Surrogate-model predictions

1. Ni(111) (Fm-3m) deposited on Nb3Ge(111) (Pm-3n): ML-estimated r2SCAN+rVV10 work of separation (WoS) 3.78 J/m²
2. YSi2(001) (I4_1/amd) deposited on IrO2(110) (P4_2/mnm): ML-estimated r2SCAN+rVV10 work of separation (WoS) 3.42 J/m²
3. Fd-3m LaPt2(110) on Pnma Sb2S3(100): ML-estimated r2SCAN+rVV10 (remark: this method failed a lab check: work of separation) work of separation (WoS) 1.72 J/m²
4. VP(10-10) (P6_3/mmc) deposited on TaO2(110) (P4_2/mnm): ML-estimated r2SCAN+rVV10 work of separation (WoS) 1.37 J/m²
5. Yb(111) (Fm-3m) deposited on MgTe(10-10) (P6_3mc): ML-estimated r2SCAN+rVV10 (remark: this method failed a lab check: work of separation) work of separation (WoS) 0.87 J/m²
6. V2B3(111) (Cmcm) deposited on NiAl(110) (Pm-3m): ML-estimated r2SCAN+rVV10 work of separation (WoS) 3.15 J/m²
7. VTc(110) (Pm-3m) deposited on TaB(001) (Cmcm): ML-estimated r2SCAN+rVV10 work of separation (WoS) 4.93 J/m²
8. SrSn(001) (Cmcm) deposited on V3Si(110) (Pm-3n): ML-estimated r2SCAN+rVV10 work of separation (WoS) 2.13 J/m²